Estimates for ideal, clean interfaces

P63/mmc Be(0001) covered by P4/mbm Ta3B2(100) / surrogate r2SCAN+rVV10 / work per unit area to separate the interface into two free surfaces: 4.3 J m-2
Pnma PdGe(111) on Pnma TiSi(001) / surrogate r2SCAN+rVV10 / work per unit area to separate the interface into two free surfaces: 2.8 J m-2
I-42d CuInSe2(101) covered by Pm-3m SmRh(110) / surrogate r2SCAN+rVV10 (remark: this method failed a lab check: work of separation) / work per unit area to separate the interface into two free surfaces: 1.8 J m-2